Output of a DFT surrogate for known or invented materials:

## tetragonal RhMg4CoY (P4/mmm)
ML-r2SCAN results
real permittivity ε′ at 633 nm: -4.6

## tetragonal V4SnRh3La2 (P-4m2)
ML-r2SCAN results
real permittivity ε′ at 633 nm: 1.6

## tetragonal Hf2TeO (I41/amd)
ML-r2SCAN results
real permittivity ε′ at 633 nm: 2.8

## tetragonal ZnSc8S4 (I4/m)
ML-r2SCAN results
real permittivity ε′ at 633 nm: -0.8

## tetragonal Mn3La2Sb4 (P-4m2)
ML-r2SCAN results
real permittivity ε′ at 633 nm: 9.3

## Ca2PdH6 (I4/mmm)
ML-r2SCAN results
real permittivity ε′ at 633 nm: -3.1

## Sc8GeP3O4 (R-3m)
ML-r2SCAN results
real permittivity ε′ at 633 nm: 4.3

## rhombohedral GaPtZr2 (R3m)
ML-r²SCAN+rVV10 results
real permittivity ε′ at 633 nm: 2.2